Calculated results with some random noise added

[approximate HSE06] monoclinic HfZrO4 (HZO) (Pc), Sr–C defect pair (SrHf–CO), ordered alloy phase: ε(−4/−3) − E_v = 3.35 eV